Surrogate-model predictions.

CuZn2AlS4 (Pmn21) / ML-DFT-r2SCAN / electron effective mass 0.231 electron masses
BaCdTe2 (R3m), v_Te[0] center, Te-rich / ML-r2SCAN+rVV10 / formation energy 2.47 eV
Y6In2CO (Fm-3m) / ML-DFT-r2SCAN / formation energy -1.16 eV per atom
RhBi on AlAs(001) / ML-DFT-r2SCAN / interface energy 0.59 J/m²
CsAgPaP3 (Cmcm) / ML-r2SCAN+rVV10 / hole mass 0.84 m_e
Sc2Mg3 (Cmcm) / ML-DFT-r2SCAN / bulk modulus 47.5 GPa
Si–P–N glass (92 at.% Si, 3 at.% P and 5 at.% N, density 2.336 g/cm³) / ML-r2SCAN+rVV10 (remark: a learned potential made the glass) / formation energy 0.18 eV/atom
ZrMn2O6 (P21), F_O center / ML-DFT-HSE06 (remark: further charges may be stable) / transition level above valence band (+1/0) 2.16 eV